ML-r2SCAN+rVV10 gives I$\bar{4}$2m Ag$_2$ZnSnS$_4$ (001) with an Im$\bar{3}$m Mo (110) overlayer (remark: this method failed a lab check) a W$_{sep}$ of 2.4 J/m².
ML-r2SCAN meta-GGA gives TiW$_2$Zn$_6$ (P6/mmm) a ħω_p of 3.5 eV.
ML-r2SCAN+rVV10 gives C$_{32}$H$_{20}$Cl$_4$Ru$_2$P$_2$O$_8$ (C2/m) an effective mass of holes of 17 m_0.
ML-r2SCAN+rVV10 with HSE06 band edges predicts that monolayer ZrSe3 on TiC(100) (remark: this method failed a lab check) has an E$_c$ − E$_F$ at the interface of 0.4 eV.
ML-r2SCAN meta-GGA gives the LiZnGaAs$_2$(011) surface (I2$_1$2$_1$2$_1$) an ionization potential of 4.3 eV.
ML-r2SCAN meta-GGA predicts that an amorphous SiO$_2$/HfO$_2$ gate stack with 50% Be–50% Ta oxide dipole layer (remark: a learned potential made the glass; this method failed a lab check; the HfO2 is largely crystalline) has a threshold voltage shift ΔV$_{th}$ of 0.02 V.
ML-r2SCAN meta-GGA gives Cs2NaY(BH4)6 (Fm-3) a low-frequency dielectric constant of 6.3.
ML-HSE06 hybrid DFT gives Al4SbSiTe3 (P3m1, No. 156) a predicted bandgap of 0.9 eV.